Approximate values from a learned model (not calculations).

Compound	Symmetry	Case	Theory	Remark	Result
MnGa(001)/ZrSi(010), coincidence cell 3	-	-	ML-r2SCAN+rVV10	this method failed a lab check	separation work 3.27 J m⁻²
HgCd3Te4	P-43m	La_Hg	ML-r2SCAN+rVV10 with HSE06 band edges	further charges may be stable	transition level ε(0/+) measured from the VBM 1.10 eV
SrSn	Pnma	-	ML-DFT-r2SCAN	-	estimated energy band gap 0.00 eV
La3Ir/amorphous Al2O3 gate stack	-	-	ML-DFT-r2SCAN	a learned potential made the glass	unrelaxed work of separation 2.76 J m⁻²
Ca2MnO3	Immm	-	ML-r2SCAN+U	-	mean linear CTE at 300 K 13.0 ×10⁻⁶ K⁻¹
interface of Y0.5Bi0.5Al0.25In0.75O3 with CaSnO3, pseudomorphic on SrZrO3(001)	-	-	an ML model of a dielectric-dependent hybrid with spin–orbit coupling	this method failed a lab check	CBO (CaSnO3 − Y0.5Bi0.5Al0.25In0.75O3) -1.09 eV
MnV3Si3Ni2P3O24	P-1	-	ML-r2SCAN+U	-	effective mass of holes 18.3 m₀
largely disordered La3Cr on amorphous ZrO2 with 4.5 O/nm² between them	-	-	ML-DFT-r2SCAN	a learned potential made the glass; this method failed a lab check	effective work function (EWF) 3.46 eV
K2MoOBr5(001) surface	Pnma	from the bulk band edges	ML-DFT-HSE06	-	ionization potential (IP) 7.01 eV
Nb4N5(001)/Ta(111)	-	-	ML-r2SCAN+rVV10	this method failed a lab check	separation work 3.54 J m⁻²
ZrRuSi on AlGaAs2(001)	-	-	ML-r2SCAN with HSE06 band edges	this method failed a lab check	electron barrier height 0.84 eV
Pt4AlSi	Amm2	(102) surface	ML-DFT-r2SCAN	-	surface energy σ 1.65 J m⁻²
Sr7BaO8	R-3m	temperature: 300	ML-DFT-r2SCAN	-	average lattice thermal conductivity κL at 300 K without isotope scattering (Boltzmann transport equation, r2SCAN) 4.5 W m-1 K-1
Li8ZrPbO7	P63cm	-	ML-DFT-r2SCAN	-	optical permittivity ε_opt 3.78
YNbCrO5	P21/c	-	ML-DFT-r2SCAN	without LO-TO splitting	ω_max(Γ) 781 cm⁻¹
FeSr2O7	P2/c	-	ML-r2SCAN+U+rVV10	-	estimated energy band gap 0.92 eV